# Output of a DFT surrogate for possibly hypothetical materials (not calculations)

| Formula | Symmetry | Functional | Result |
|---|---|---|---|
| trigonal La2Sc2Si6Ni7Rh | P31m, #157 | ML-r²SCAN | states at Fermi level with spin-orbit coupling 0.541 per eV per atom |
| orthorhombic Ni3Ge4SbPd4 | Pnma, #62 | ML-r²SCAN | sunlight absorbed by an opaque piece 40.2 % |
| tetragonal NaAlBr4 | P-42c, #112 | ML-r2SCAN+rVV10 and r2SCAN | largest thickness coupling k2 1.49 % |
| AlGaAs (Al fraction 0.875)/InGaAs (In fraction 0.5625) heterojunction on a (001) InP substrate | - | ML-HSE06 with spin–orbit coupling | predicted second layer's gap 0.601 eV |
| tetragonal Au4PdTe | P4/mmm, #123 | ML-r²SCAN | reflectance (633 nm) 63.2 % |
| monoclinic PtInSb | Cm, #8 | ML-r²SCAN | reflectance (633 nm) 54.4 % |
| monoclinic Cu(BrO3)2 | P21, #4 | ML-r²SCAN | zero point energy 66.4 meV/atom |
| tetragonal La2Pd3GaP4 | P-4m2, #115 | ML-r²SCAN | mean sound speed 2.44 km/s |
| monoclinic MnCu6O2H4Cl2 | P21/c, #14 | ML-r2SCAN+rVV10 and HSE06 | strongest infrared line's intensity 1016 km/mol |
| trigonal HfZrNb5SnRu4 | P-3m1, #164 | ML-r²SCAN | interband ε2 (1.25 eV) 42.1 |
| tetragonal Zr18Ta6P5S6 | P-4m2, #115 | ML-r²SCAN | unscreened plasma energy of free electrons 2.40 eV |
| K3CaSn2Pt4F6 | Cm | ML-r²SCAN | reflectance (550 nm) 32.6 % |